{"compound": "Cs2PuS3", "space_group": "Cmcm", "method": "ML-r²SCAN+rVV10", "effective mass (holes) [m0]": 1.75}
{"compound": "glassy Ga0.15Ge0.13Se0.72", "method": "an ML model of a learned potential", "density [g cm⁻³]": 4.22}
{"compound": "Sc2RuSn", "space_group": "F-43m", "system": "dysprosium at the ruthenium position", "method": "ML-r²SCAN with HSE06 band edges", "remark": "further charges may be stable; 4f levels left out", "transition level ε(0/1−) measured from the VBM [eV]": 0.19}
{"compound": "GeAs4Se8", "space_group": "F-43m", "system": "(1 0 0) surface plane", "method": "ML-r²SCAN+rVV10", "valence band maximum below the vacuum level [eV]": 5.22}
{"compound": "A15 W", "system": "Rh in dilute solid solution", "method": "ML-r²SCAN", "solution energy relative to the elemental solute [eV]": -0.01}
{"compound": "orthorhombic Ni2Ge", "system": "(1 0 0) surface plane", "method": "ML-RPBE", "RPBE adsorption energy of N [eV]": 1.01}
{"compound": "H-terminated diamond(001) contacted by Os", "method": "ML-r²SCAN", "interfacial energy γ [J/m²]": 3.80}
{"compound": "glassy Ge0.08Sb0.22Se0.7", "method": "an ML model of a learned potential", "density [g cm⁻³]": 4.78}